Neural-network predictions for materials that may not exist

Crystal  Symmetry  Functional  Remark  Result
InF3  P2/m  ML-r2SCAN+U+rVV10  -  energy of formation -2.80 eV/atom
a-(B0.52Bi0.48)2O3  -  ML-r2SCAN+rVV10  a learned potential made the glass  density 6.33 g/cm³